Output of a DFT surrogate for known or invented materials (not calculations):

With ML-r2SCAN+rVV10, we obtain for AlCdLiO3 (01-12) [R-3m] an ionization energy of 5.59 eV.

Calculations on the InP/Zn0.4375Cd0.5625S0.6875Te0.3125 heterojunction on InP(001) with ML-HSE06 + SOC (remark: this method failed a lab check) yield a valence band discontinuity ΔEv (positive if higher in InP) of 0.04 eV.

Calculations on monolayer PdSe2 in contact with Ta2Se with ML-r2SCAN+rVV10 yield a Wad (unrelaxed) of 0.37 J/m^2.

With ML-r2SCAN+rVV10, we obtain for amorphous Si58Al18B16Co8 oxynitride with 41% N (remark: a learned potential made the glass) a dens. of 2.78 g/cm³.

Calculations on the In0.5625Ga0.4375As0.5P0.5/AlAs heterojunction on InP(001) with ML-HSE06 + SOC (remark: this method failed a lab check) yield a valence band discontinuity ΔEv (positive if higher in In0.5625Ga0.4375As0.5P0.5) of 0.25 eV.

Calculations on Ca7PHf2N9 [P21/m] with ML-r²SCAN yield a shear modulus μ of 67 GPa.

With ML-r²SCAN, we obtain for amorphous Al47H36Si17 (mass density 1.892 g cm⁻³) (remark: a learned potential made the glass) an εs of 11.8.

Calculations on NbP(101) [I41md] on WSe2(0001) [P63/mmc] with ML-r2SCAN+rVV10 with HSE06 band edges (remark: this method failed a lab check) yield an n-type Schottky barrier height of 0.57 eV.